Cu2IBr (space group I-42d), (114) surface, from the bulk band edges by ML-r²SCAN -> EA 3.72 eV